Estimated by a model fitted to DFT

tetragonal TaAs (103) covered by cubic HoRh (110) | ML-r2SCAN+rVV10 | work of interfacial separation 2.6 J m⁻²
Pm-3m BaSnO3(110) on F-43m GaSb(110) | ML-r2SCAN+rVV10 | work of interfacial separation 1.4 J m⁻²
cubic Ag (111) covered by tetragonal Nb$_5$Si$_3$ (110) | ML-r2SCAN+rVV10 | work of interfacial separation 2.7 J m⁻²
hexagonal ScB$_2$ (10$\bar{1}$1) covered by tetragonal Hf$_2$Ge (211) | ML-r2SCAN+rVV10 | work of interfacial separation 3.1 J m⁻²
rhombohedral TeO$_3$ (11$\bar{2}$0) covered by orthorhombic Cu$_2$GeTe$_3$ (010) | ML-r2SCAN+rVV10 (remark: this method failed a lab check: work of separation) | work of interfacial separation 1.3 J m⁻²
V(110) on LaPO4(010) (monazite structure) | ML-r2SCAN+rVV10 (remark: this method failed a lab check: a work of adhesion's change between two substrates) | work of separation (WoS) 1 J m⁻²
P42/mnm RuO2(110) on Pm-3m RuAl(110) | ML-r2SCAN+rVV10 | work of interfacial separation 3.1 J m⁻²
rhombohedral GaGeTe (0001) covered by monoclinic MgMoO$_4$ (010) | ML-r2SCAN+rVV10 | work of interfacial separation 0.2 J m⁻²
Pm-3m Ni3Si(110) on P21/m V2O5(001) | ML-r2SCAN+rVV10 (remark: this method failed a lab check: work of separation) | work of interfacial separation 1.9 J m⁻²
hexagonal GaN (10$\bar{1}$0) covered by tetragonal FePt (001) | ML-r2SCAN+rVV10 (remark: this method failed a lab check: work of separation) | work of interfacial separation 2.6 J m⁻²
hexagonal BeO (10$\bar{1}$0) covered by cubic Co (111) | ML-r2SCAN+rVV10 (remark: this method failed a lab check: work of separation) | work of interfacial separation 1 J m⁻²
tetragonal AlInP$_2$ (001) [zincblende (100)] covered by tetragonal ScVO$_4$ (101) | ML-r2SCAN+rVV10 | work of interfacial separation 0.9 J m⁻²
Fm-3m NdSe(100) on Pbcn Rh2S3(010) | ML-r2SCAN+rVV10 (remark: this method failed a lab check: work of separation) | work of interfacial separation 1.9 J m⁻²
cubic YSe (100) covered by tetragonal IrO$_2$ (101) | ML-r2SCAN+rVV10 | work of interfacial separation 3.3 J m⁻²
rhombohedral KDyS$_2$ (10$\bar{1}$4) covered by tetragonal PbTiO$_3$ (100) | ML-r2SCAN+rVV10 | work of interfacial separation 1.6 J m⁻²
cubic Cu$_3$NbS$_4$ (110) covered by trigonal BaSb$_2$O$_6$ (10$\bar{1}$1) | ML-r2SCAN+rVV10 | work of interfacial separation 0.7 J m⁻²
cubic TbN (100) covered by tetragonal Th$_2$N$_2$Te (101) | ML-r2SCAN+rVV10 | work of interfacial separation 1.1 J m⁻²
cubic Dy$_2$O$_3$ (110) covered by cubic Cu$_3$TaS$_4$ (110) | ML-r2SCAN+rVV10 | work of interfacial separation 1 J m⁻²
tetragonal Gd$_2$BiO$_2$ (101) covered by trigonal SiTe$_2$ (01$\bar{1}$1) | ML-r2SCAN+rVV10 | work of interfacial separation 0.9 J m⁻²
orthorhombic IrSi (010) covered by cubic TaC (100) | ML-r2SCAN+rVV10 | work of interfacial separation 2.5 J m⁻²
monoclinic Co$_2$Al$_9$ (001) covered by hexagonal ZrB$_2$ (10$\bar{1}$1) | ML-r2SCAN+rVV10 | work of interfacial separation 3.4 J m⁻²
rhombohedral MgPSe$_3$ (0001) covered by hexagonal Sc$_2$O$_2$S (0001) | ML-r2SCAN+rVV10 | work of interfacial separation 0.4 J m⁻²
cubic Na (110) covered by rhombohedral Mo$_3$Te$_4$ (10$\bar{1}$1) | ML-r2SCAN+rVV10 | work of interfacial separation 1.3 J m⁻²
hexagonal Tm (10$\bar{1}$0) covered by hexagonal Pt$_2$Si$_3$ (0001) | ML-r2SCAN+rVV10 | work of interfacial separation 3.7 J m⁻²